Output of a DFT surrogate for real and hypothetical materials.

Calculations on monoclinic Y₆PtTe₃S₂ in C2/m with ML-r²SCAN+rVV10 yield an rms band velocity at the Fermi level of 3.5 ×10⁵ m/s.